1. C15 ZrW2 (100)/TiO2 (100) (P42/mnm): ML-r2SCAN+rVV10 (remark: this method failed a lab check) W_sep 2.80 J/m^2
2. hexagonal Ta2AlC (0001)/SiO2 (100) (P41212), fit 4: ML-r2SCAN+rVV10 (remark: this method failed a lab check) W_sep 3.37 J/m^2
3. Ccce AuSn4(110) on Fm-3m TaN(100): ML-r2SCAN+rVV10 (remark: this method failed a lab check) W_sep 1.30 J/m^2
4. tetragonal ZrO2 (101)/cubic TiC (100): ML-r2SCAN+rVV10 (remark: this method failed a lab check) W_sep 1.77 J/m^2
5. I4/mmm WSi2(001) on P213 FeSi(110), fit 3: ML-r2SCAN+rVV10 (remark: this method failed a lab check) W_sep 3.93 J/m^2
6. rhombohedral ZnSnF6 (01-12)/rhombohedral KNdTe2 (10-11), fit 4: ML-r2SCAN+rVV10 (remark: this method failed a lab check) W_sep 0.67 J/m^2
7. delafossite PtCoO2 (11-20)/hexagonal Zn (0001): ML-r2SCAN+rVV10 (remark: this method failed a lab check) W_sep 2.06 J/m^2
8. hexagonal WS2 (0001)/β-BaB2O4 (11-20): ML-r2SCAN+rVV10 (remark: this method failed a lab check) W_sep 0.33 J/m^2